| Crystal | Symmetry | Functional | CB spin splitting [meV] |
|---|---|---|---|
| K₄PdP₂S₈ | Fdd2, orthorhombic | ML-r²SCAN+SOC | 0 |